Estimates from a network trained on simulations for materials that may not exist (not calculations).

* orthorhombic Sr4CoNbO8 in Cmmm, at 300 K: ML-r2SCAN+U median lifetime of heat-carrying phonons 12.0 ps
* rhombohedral Sc2(CN2)3 in R-3c, at 300 K: ML-DFT (r2SCAN) median lifetime of heat-carrying phonons 4.11 ps
* orthorhombic K4SrP2S8 in Ibam, at 300 K: ML-r2SCAN+rVV10 median lifetime of heat-carrying phonons 2.97 ps
* tetragonal Ba6Pb2WO3F20 in I-4m2, at 300 K: ML-DFT (r2SCAN) median lifetime of heat-carrying phonons 5.0 ps
* tetragonal Cd3MnSe4 in I-42m, at 300 K: ML-DFT (r2SCAN) median lifetime of heat-carrying phonons 70 ps
* triclinic Cs2Y2Ti3O10 in P-1, at 300 K: ML-r2SCAN+U median lifetime of heat-carrying phonons 6.0 ps
* Dy3CrNi2O12 in P21/c, at 300 K: ML-r2SCAN+U median lifetime of heat-carrying phonons 11.0 ps
* Na2Mo2O7 in P-1, at 300 K: ML-DFT (r2SCAN) median lifetime of heat-carrying phonons 2.76 ps
* monoclinic K2MgCd2Se4 in C2/m, at 300 K: ML-r2SCAN+rVV10 median lifetime of heat-carrying phonons 2.79 ps
* monoclinic MgSn(VO4)2 in C2/m, at 300 K: ML-DFT (r2SCAN) median lifetime of heat-carrying phonons 10.4 ps
* monoclinic BaInGaSe2Te2 in C2, at 300 K: ML-DFT (r2SCAN) median lifetime of heat-carrying phonons 12.8 ps
* orthorhombic FeSi2P4 in Pnnm, at 300 K: ML-DFT (r2SCAN) median lifetime of heat-carrying phonons 24.9 ps
* RaSnF6 in P3, at 300 K: ML-DFT (r2SCAN) median lifetime of heat-carrying phonons 5.2 ps
* SrSn(BO3)2 in R-3, at 300 K: ML-DFT (r2SCAN) median lifetime of heat-carrying phonons 10.5 ps
* hexagonal RbSbO3 in P6_3/mmc, at 300 K: ML-DFT (r2SCAN) median lifetime of heat-carrying phonons 4.9 ps
* hexagonal Cr2(TeO3)3 in P6_3/m, at 300 K: ML-DFT (r2SCAN) median lifetime of heat-carrying phonons 27.5 ps
* monoclinic AgRhS2 in P2_1/m, at 300 K: ML-DFT (r2SCAN) median lifetime of heat-carrying phonons 10.6 ps
* rhombohedral AgBiO2 in R-3m, at 300 K: ML-DFT (r2SCAN) median lifetime of heat-carrying phonons 10.2 ps
* trigonal SrZnSnF6 in P312, at 300 K: ML-DFT (r2SCAN) median lifetime of heat-carrying phonons 1.05 ps
* monoclinic BSi3C3N in Pm, at 300 K: ML-DFT (r2SCAN) median lifetime of heat-carrying phonons 60 ps
* monoclinic Lu2(CN2)3 in C2/m, at 300 K: ML-DFT (r2SCAN) median lifetime of heat-carrying phonons 13.7 ps
* trigonal AlSiAsSe in P3m1, at 300 K: ML-r2SCAN+rVV10 median lifetime of heat-carrying phonons 46 ps
* cubic K8ZrP4 in Fd-3m, at 300 K: ML-DFT (r2SCAN) median lifetime of heat-carrying phonons 10.5 ps
* rhombohedral Sb2(SeO3)3 in R3, at 300 K: ML-DFT (r2SCAN) median lifetime of heat-carrying phonons 6.4 ps
* orthorhombic Y4Sc4MnPb3S16 in Imma, at 300 K: ML-DFT (r2SCAN) median lifetime of heat-carrying phonons 10.5 ps
* monoclinic Na2BiIO6 in P2_1/c, at 300 K: ML-DFT (r2SCAN) median lifetime of heat-carrying phonons 4.12 ps
* monoclinic BaBi2(SO4)4 in C2/m, at 300 K: ML-DFT (r2SCAN) median lifetime of heat-carrying phonons 2.77 ps
* trigonal KGaAsH in P3m1, at 300 K: ML-DFT (r2SCAN) median lifetime of heat-carrying phonons 9.4 ps
* monoclinic Li4Eu2ZnSi2N6 in C2/m, at 300 K: ML-DFT (r2SCAN) median lifetime of heat-carrying phonons 10.3 ps
* Cs10Cd2Hg3O10 in I-4m2, at 300 K: ML-DFT (r2SCAN) median lifetime of heat-carrying phonons 6.6 ps
* Sr2LiGa2P3 in P63/mmc, at 300 K: ML-DFT (r2SCAN) median lifetime of heat-carrying phonons 13.5 ps
* monoclinic CaGeSiP3 in Cm, at 300 K: ML-DFT (r2SCAN) median lifetime of heat-carrying phonons 8.1 ps